ML estimates (not calculations):

formula; theory; remark; effective workfunction Φ_eff [eV]
a-Al₂O₃/InOs interface, interfacial oxygen 2 nm⁻²; ML-r²SCAN; "a learned potential made the glass; this method failed a lab check"; 4.4
a-HfO₂/MoAl interface; ML-r²SCAN; "a learned potential made the glass; this method failed a lab check"; 3.6
a-ZrO₂/largely disordered TiZr interface, interfacial oxygen 7 nm⁻²; ML-r²SCAN; "a learned potential made the glass; this method failed a lab check"; 3.5
a-Al₂O₃/Ni₃Ru interface; ML-r²SCAN; "a learned potential made the glass; this method failed a lab check"; 4.4
a-ZrO₂/AlCr interface; ML-r²SCAN; "a learned potential made the glass; this method failed a lab check"; 3.7
a-Al₂O₃/LaTa interface, interfacial oxygen 7 nm⁻²; ML-r²SCAN; "a learned potential made the glass; this method failed a lab check"; 3.1
a-SiO₂/Hf₃Co interface; ML-r²SCAN; "a learned potential made the glass; this method failed a lab check"; 3.6
a-Al₂O₃/largely disordered HfSr interface; ML-r²SCAN; "a learned potential made the glass; this method failed a lab check"; 3.2